CaZn2As2(0001) (P-3m1)/As2Te3(001) (C2/m) heterointerface by ML-r2SCAN+rVV10 with HSE06 band edges -> valence band offset ΔEv (positive if lower in As2Te3) 0.5 eV
La2In5Ga (Amm2) by ML-r²SCAN -> shear modulus 31 GPa
HfSe3 (hafnium triselenide) (P2_1/m, #11), Ge_Se center, growth conditions giving the lowest defect formation energy by ML-r2SCAN+rVV10 with HSE06 band edges (remark: further charges may be stable) -> ΔHf (EF = E_VBM + Eg/2) 2.2 eV
amorphous Ti64Si22Zr14 oxide by ML-r²SCAN (remark: a learned potential made the glass) -> dielectric constant κ (static) 19
BaTiO3–NaSbO3 heterointerface, strained to NaTaO3 (001) by an ML model of a dielectric-dependent hybrid+SOC (remark: this method failed a lab check) -> conduction band offset ΔEc (positive if lower in BaTiO3) -0.9 eV
Mo(110) on Li2O(110) (antifluorite structure) by ML-r2SCAN+rVV10 with HSE06 band edges -> φBn 2.9 eV
largely disordered Sc3Ni on an a-HfO2 substrate, interfacial oxygen 7 nm⁻² by ML-r²SCAN (remark: a learned potential made the glass) -> W_sep (unrelaxed) 3.7 J/m2
amorphous Ta0.76Ba0.24O2.14 by ML-r2SCAN with HSE06's shift (remark: a learned potential made the glass; this method failed a lab check) -> predicted optical band gap (Tauc) 4.8 eV
LaRu2 on InP(001) by ML-r2SCAN with HSE06 band edges (remark: this method failed a lab check) -> φBn 0.0 eV
amorphous Ga14Ge18S68 by ML-r2SCAN+D3 (remark: a learned potential made the glass) -> predicted E_gap (excl. tail states) 2.1 eV
Li8ZrAlW6N13 (P-31m) by ML-r²SCAN -> shear modulus 157 GPa
Ag1 Cr2 Ga1 O8 (I-4, #82) by ML-HSE06 -> electronic dielectric constant 4.2